| crystal | space group | system | theory | remark | result |
|---|---|---|---|---|---|
| PtSe₂ (0001) on CaSc₂O₄ (001) | - | - | ML-r2SCAN+rVV10 with HSE06 band edges | this method failed a lab check | Schottky barrier height for electrons 3.21 eV |
| P6/mmm TaB2(0001) on Pmn21 AgCu2PS4(010) | - | - | ML-r2SCAN+rVV10 with HSE06 band edges | this method failed a lab check | Schottky barrier height for electrons 1.83 eV |
| junction between InAs₀.₇₅P₀.₂₅ and In₀.₁₂₅Al₀.₃₇₅Ga₀.₅Sb on a (001) InAs substrate | - | - | ML-HSE06 with spin–orbit coupling | this method failed a lab check | conduction band step from InAs₀.₇₅P₀.₂₅ to In₀.₁₂₅Al₀.₃₇₅Ga₀.₅Sb 1.13 eV |
| triclinic Rb₆Ba₃Cd₆Bi₅As₃ | P1, triclinic | - | ML-r2SCAN+rVV10 | - | formation energy -0.63 eV atom⁻¹ |
| monoclinic rubidium nickel selenide (Rb₂NiSe₃) | C2/m, monoclinic | (403̄) face | ML-r2SCAN+rVV10 | - | E_vac − E_VBM 3.82 eV |
| CoAl(110) on NaTaO3(010) (orthorhombic perovskite structure) | - | - | ML-r2SCAN+rVV10 with HSE06 band edges | - | Schottky barrier height for electrons 0.42 eV |
| monoclinic lanthanum orthotantalate | C2/c, monoclinic | (010) face | ML-r2SCAN+rVV10 | - | E_vac − E_VBM 7.19 eV |
| cubic TiLaPtGa intermetallic | F4̄3m, cubic | - | ML-r²SCAN | without LO-TO splitting | top zone-centre optical mode 186 cm^-1 |
| tetragonal rubidium strontium tin oxide (Rb₂SrSnO₄) | I4̄, tetragonal | (110) face, from the bulk band edges | ML-r²SCAN | - | E_vac − E_VBM 4.42 eV |
| monoclinic mercury indium selenide (Hg₂InSe) | C2/m, monoclinic | - | ML-HSE | - | predicted energy gap 0.00 eV |
| orthorhombic cesium strontium yttrium arsenide (CsSr₄YAs₄) | Pmn2₁, orthorhombic | neutral As vacancy defect, As-rich regime | ML-r2SCAN+rVV10 | - | defect formation enthalpy ΔHf 3.89 eV |
| orthorhombic Sc₅Ru₆Al intermetallic | Immm, orthorhombic | neutral Sc vacancy defect, Sc-rich regime | ML-r²SCAN | - | defect formation enthalpy ΔHf 4.14 eV |
| rhombohedral strontium scandium cobalt oxide (Sr₃ScCoO₆) | R3̄c, rhombohedral | - | ML-HSE | - | ε_inf 4.09 |
| Fr2Cs4Al3Tl3F18 | C2/c | - | ML-r²SCAN | - | electron effective mass m* 1.37 m_e |
| hexagonal cesium tin antimonide (CsSnSb) | P6₃mc, hexagonal | - | ML-r2SCAN+rVV10 | - | effective mass of holes 0.279 m_e |
| Au6Co13Ga | Pmm2 | - | ML-r²SCAN | - | predicted energy gap 0.00 eV |
| Sb (0001) on top of fluorite-type BaF₂ (111) | - | - | ML-r2SCAN+rVV10 with HSE06 band edges | - | Schottky barrier height for electrons 4.17 eV |
| orthorhombic CsSnBi intermetallic | Cmc2₁, orthorhombic | Ba at the Cs position, at the chemical potential limit most favorable to the defect | ML-r2SCAN+rVV10 with HSE06 band edges | further charges may be stable | defect formation enthalpy with the Fermi energy at midgap 0.44 eV |
| KNbO3/AgNbO3 on BaSnO3(001) | - | - | an ML model of a dielectric-dependent hybrid with spin–orbit coupling | this method failed a lab check | valence band step from AgNbO₃ to KNbO₃ -0.37 eV |
| ZrTe₂/1L-phosphorene junction | - | - | ML-r2SCAN+rVV10 with HSE06 band edges | this method failed a lab check | Schottky barrier height for electrons 1.08 eV |
| InCrP3 | Pnma | (100) surface, from the bulk band edges | ML-HSE | - | E_vac − E_VBM 5.29 eV |
| monoclinic scandium iridium chloride (ScIrCl₆) | C2, monoclinic | - | ML-r2SCAN+rVV10 | - | electron effective mass m* 3.3 m_e |
| Zr3Ni6Si2 | Im-3m | - | ML-r²SCAN | - | bare plasma frequency ωpl 2.08 eV |
| amorphous As₁₈Ga₂₈In₆Se₄₈ | - | - | ML-r²SCAN | a learned potential made the glass | low-frequency dielectric constant 13.3 |
| amorphous SiO₂/HfO₂ with a mixed-oxide dipole layer (75% Sm, 25% Pr) | - | - | ML-r²SCAN | a learned potential made the glass; this method failed a lab check; the HfO2 is largely crystalline | Vth change -0.529 V |
| monoclinic Sr₃La₂ScTe₃As₃ | C2, monoclinic | - | ML-r2SCAN+rVV10 | - | electron effective mass m* 0.44 m_e |
| Sb2TeSe2 | I41md | Te on Sb's site | ML-HSE | further charges may be stable | acceptor ionization energy (0/-1) 0.30 eV |
| monoclinic MgBi intermetallic | C2/m, monoclinic | (110) face | ML-r2SCAN+D4 | - | work function Φ 4.07 eV |
| cubic rubidium thallium plutonium bromide (Rb₂TlPuBr₆) | Fm3̄m, cubic | - | ML-HSE | - | predicted energy gap 3.35 eV |
| Cd (0001) on top of zircon-type ZrSiO₄ (101) | - | - | ML-r2SCAN+rVV10 with HSE06 band edges | - | Schottky barrier height for electrons 2.61 eV |
| amorphous B₀.₈₉W₀.₁₁O₁.₆₆₅ | - | - | ML-r2SCAN+rVV10 | a learned potential made the glass | formation energy per atom -2.48 eV atom⁻¹ |
| amorphous Ge20Sb6Ag9Te65 | - | - | ML-r2SCAN+rVV10 | a learned potential made the glass | formation energy per atom 0.06 eV atom⁻¹ |